Estimates for ideal, clean interfaces

At the ML-predicted r²SCAN+rVV10 level, orthorhombic Fe3Al2Si4(010)/cubic Ir(111) shows a work of separation of 4.4 J/m2. According to ML-predicted r²SCAN+rVV10, tetragonal Nb5Si3(101)/TaN(10-11) [P-62m] has a work of separation of 3.4 J/m2.